Machine-learning estimates, not calculations

Calculations on F on As's site next to interstitial Ni in CuAu-I ordered InGaAs2 (P-4m2) (an ordered alloy) with ML-DFT-HSE06 yield a binding energy (positive if they attract) (Fermi level at the conduction band's bottom) of 0.65 eV.
Calculations on the K_i-Te_Zn associate in zinc telluride (F-43m, #216) with surrogate DFT-HSE06 (remark: shallow levels aren't counted) yield a transition level above valence band (+2/+1) of 0.08 eV.
Calculations on vacancy-mediated potassium diffusion on the boron sublattice in zinc-blende boron arsenide (F-43m, #216) (q = -3) with ML-predicted DFT-r2SCAN yield a migration barrier of 3.75 eV.
Calculations on the Sb_C-O_C associate in diamond (carbon) with ML-estimated DFT-HSE06 (remark: shallow levels aren't counted) yield a transition level above valence band (+2/+1) of 0.22 eV.
Calculations on vanadium hopping between interstitial positions in monoclinic zirconium dioxide (P21/c, #14) (q = +3) with estimated DFT-r2SCAN yield a migration barrier of 2.35 eV.
With ML-DFT-HSE06, we obtain for the Sb_Ga-Na_Ga associate in monoclinic gallium(III) oxide (remark: shallow levels aren't counted) a transition level above valence band (0/-2) of 4.1 eV.
With ML-DFT-HSE06, we obtain for the Fe_i-Vac_Si associate in silicon-I a binding energy (positive if they attract) (between neutral defects) of 2.13 eV.
Calculations on hafnium hopping between interstitial positions in zinc-blende cadmium telluride (F-43m, #216) (q = +1) with ML-DFT-r2SCAN yield a migration barrier of 1 eV.
Calculations on molybdenum hopping between interstitial positions in α-quartz germania (P3121, #152) (q = +2) with ML-DFT-HSE06 yield a migration barrier of 1.14 eV.
Calculations on the Mn_Mg-In_Mg associate in rock-salt magnesia with ML-DFT-HSE06 yield a binding energy (positive if they attract) (In_Mg(0) + Mn_Mg(-1) → In_Mg–Mn_Mg(-1)) of 0.45 eV.
With surrogate DFT-HSE06, we obtain for the Ga_C-B_Si associate in 4H-silicon carbide (P63mc, #186) (remark: shallow levels aren't counted) a transition level above valence band (+1/0) of 0.71 eV.
With ML-predicted DFT-HSE06, we obtain for Sr on Hf's site next to interstitial F in HfO2 (Pca21) (remark: shallow levels aren't counted) a transition level above valence band (-1/-3) of 1.9 eV.
Calculations on the H_i-W_Zn associate in IGZO (P2/m, #10) (an ordered alloy) with ML-DFT-HSE06 yield a binding energy (positive if they attract) (Fermi level at the conduction band's bottom) of -0.07 eV.
With estimated DFT-HSE06, we obtain for the Te_Se-Mg_W associate in 2H-tungsten diselenide (P63/mmc, #194) a binding energy (positive if they attract) (Fermi level at the conduction band's bottom) of 0.06 eV.
With ML-estimated DFT-r2SCAN, we obtain for Sn migration by the interstitial mechanism in Y3Al5O12 (Ia-3d) (garnet, charge +2) a migration barrier of 1.12 eV.
Calculations on Nb on In's site next to Sr on In's site in bixbyite In2O3 (Ia-3) with ML-estimated DFT-HSE06 (remark: shallow levels aren't counted) yield a transition level above valence band (+2/+1) of 0.06 eV.
Calculations on Ga on Al's site next to Zn on La's site in rhombohedral LaAlO3 (R-3c) with ML-predicted DFT-HSE06 yield a binding energy (positive if they attract) (between neutral defects) of 0.11 eV.
Calculations on the Si_Al-C_Al associate in w-aluminum nitride with ML-predicted DFT-HSE06 yield a binding energy (positive if they attract) (C_Al(-2) + Si_Al(+1) → C_Al–Si_Al(-1)) of 1.6 eV.
Calculations on the O_i-La_Zr associate in ordered Hf0.5Zr0.5O2 (Pc, #7) (an ordered alloy) with ML-predicted DFT-HSE06 (remark: shallow levels aren't counted) yield a transition level above valence band (+1/-1) of 1.19 eV.
Calculations on the Ni_i-Br_O associate in hexagonal lanthana with surrogate DFT-HSE06 (remark: shallow levels aren't counted) yield a transition level above valence band (-2/-3) of 5.11 eV.
With ML-estimated DFT-HSE06, we obtain for the W_Ge-Sn_Ge associate in α-germanium a binding energy (positive if they attract) (Sn_Ge(0) + W_Ge(+2) → Sn_Ge–W_Ge(+2)) of 0.13 eV.
With ML-DFT-r2SCAN, we obtain for vacancy-mediated germanium diffusion on the silicon sublattice in fluorite-type nickel disilicide (Fm-3m, #225) a migration barrier of 1.55 eV.
With ML-predicted DFT-r2SCAN, we obtain for aluminum hopping between interstitial positions in rhombohedral lithium tantalate (R3c, #161) (q = +1) a migration barrier of 1.55 eV.
With surrogate DFT-HSE06, we obtain for the C_i-Mn_Ge associate in zinc-blende Si0.5Ge0.5 (an ordered alloy) a binding energy (positive if they attract) (Fermi level at mid-gap) of 1.16 eV.
Calculations on the Ni_i-Ga_P associate in zinc-blende indium(III) phosphide with ML-estimated DFT-HSE06 (remark: shallow levels aren't counted) yield a transition level above valence band (+1/0) of 0.45 eV.
With estimated DFT-HSE06, we obtain for lutetium hopping between interstitial positions in rutile titania (P42/mnm, #136) (q = +3) a migration barrier of 1.61 eV.
With surrogate DFT-HSE06, we obtain for the Se_P-Mn_Ga associate in zinc-blende gallium(III) phosphide a binding energy (positive if they attract) (Fermi level at mid-gap) of 0.72 eV.
With ML-estimated DFT-HSE06, we obtain for In on Si's site next to interstitial Cl in Si2N2O (Cmc21) (remark: shallow levels aren't counted) a transition level above valence band (-1/-2) of 3.47 eV.
Calculations on Mo migration by the interstitial mechanism in Cu2O (Pn-3m) (cuprite, charge +4) with ML-predicted DFT-HSE06 yield a migration barrier of 0.97 eV.
Calculations on a complex of a Ni interstitial and Na on the Sc site in cubic scandium oxide with ML-predicted DFT-HSE06 yield a binding energy (positive if they attract) (Na_Sc(-2) + Ni_i(+1) → Na_Sc–Ni_i(-1)) of 1.05 eV.
Calculations on Ge on Sr's site next to I on O's site in tetragonal SrTiO3 (I4/mcm) with ML-DFT-HSE06 yield a binding energy (positive if they attract) (Ge_Sr(0) + I_O(+1) → Ge_Sr–I_O(+1)) of 0.48 eV.
Calculations on Fe on Al's site next to Fe on Al's site in alpha-Al2O3 (R-3c) with ML-predicted DFT-HSE06 yield a binding energy (positive if they attract) (Fe_Al(0) + Fe_Al(0) → Fe_Al–Fe_Al(0)) of 0.29 eV.